# Machine-learning estimates for materials that may not exist (not first-principles results)

- Al3Ni4Mn in R-3m, (01-15) surface plane: ML-DFT-r2SCAN work function 4.42 eV
- IrPd6O in P-1, (010) surface plane: ML-DFT-r2SCAN work function 5.10 eV
- CuY18Rb2Te15 in C2/m, (100) surface plane: ML-r2SCAN+rVV10 work function 2.81 eV
- Co2Pt3 in R-3c, (11-23) surface plane: ML-DFT-r2SCAN work function 5.23 eV